Estimated by a model fitted to DFT

Task: estimate the ML-predicted r²SCAN+rVV10 result for orthorhombic MoO3 (100) covered by cubic K2Se (111).
Answer: interfacial work of separation 0.4 J/m2

Q: What does ML-predicted r²SCAN+rVV10 give for cubic VTc (111) covered by orthorhombic PtGe (101)?
A: The interfacial work of separation is 4.4 J/m2.